Surrogate-model predictions

estimated r²SCAN+rVV10 run on rhombohedral LiPb(11-20)/orthorhombic Hf₃AlN(021) finished: ideal work of separation (W_sep) = 1.9 J/m2
estimated r²SCAN+rVV10 run on C15 MgCu₂(111)/cubic TiN(100) finished: ideal work of separation (W_sep) = 1.8 J/m2
estimated r²SCAN+rVV10 run on cubic LiZn(111)/L12 VIr₃(110) finished: ideal work of separation (W_sep) = 3.8 J/m2
estimated r²SCAN+rVV10 run on fcc Pt(111)/tetragonal TaP(101) finished: ideal work of separation (W_sep) = 4.4 J/m2
estimated r²SCAN+rVV10 run on hcp Tl(10-11)/cubic LaSb(100) finished: ideal work of separation (W_sep) = 0.8 J/m2
estimated r²SCAN+rVV10 run on tetragonal Dy₂O₂Te(101)/orthorhombic Cd₂GeAs₄(100) finished: ideal work of separation (W_sep) = 0.7 J/m2
estimated r²SCAN+rVV10 run on Cmcm YGe3(010) on Pa-3 PtP2(100) (remark: this method failed a lab check: work of separation) finished: ideal work of separation (W_sep) = 2.9 J/m2
estimated r²SCAN+rVV10 run on Fm-3m SnTe(100) on Fm-3m NaCl(100) finished: ideal work of separation (W_sep) = 0.2 J/m2
estimated r²SCAN+rVV10 run on hexagonal ScB₂(11-20)/cubic ScS(100) finished: ideal work of separation (W_sep) = 2.1 J/m2
estimated r²SCAN+rVV10 run on PbFCl-type BaHCl(001)/TiO₂(110) (P4₂/mnm) finished: ideal work of separation (W_sep) = 0.4 J/m2
estimated r²SCAN+rVV10 run on kagome CoSn(20-21)/tetragonal CoPt(100) finished: ideal work of separation (W_sep) = 3.2 J/m2
estimated r²SCAN+rVV10 run on tetragonal Ba₄As₂O(001)/monoclinic BiVO₄(010) finished: ideal work of separation (W_sep) = 1 J/m2
estimated r²SCAN+rVV10 run on cubic SrTiO₃(100)/orthorhombic Sr₂Ta₂O₇(010) finished: ideal work of separation (W_sep) = 1.4 J/m2
estimated r²SCAN+rVV10 run on cubic Mo₃Ge(100)/tetragonal NbAs(001) finished: ideal work of separation (W_sep) = 5.1 J/m2
estimated r²SCAN+rVV10 run on monoclinic Sr₂Ru₃O₁₀(10-1)/cubic PtP₂(100) (remark: this method failed a lab check: work of separation) finished: ideal work of separation (W_sep) = 2.7 J/m2
estimated r²SCAN+rVV10 run on Hf(0001) on TiAl-ended Ti3AlN(001) (antiperovskite structure) (remark: this method has passed no lab check, and failed one on pairs that react) finished: separation work = 3.6 J/m2